Formula, Space group, Functional, Remark, Result
Cr₈In₇BBr₁₄F₁₃, R3̄m, ML-r2SCAN+U, -, mean electron mass 3.9 electron masses
hexagonal MoTe₂(0001)/Au(110) stack, -, ML-r2SCAN+rVV10, this method failed a lab check, work of separation 0.96 J/m²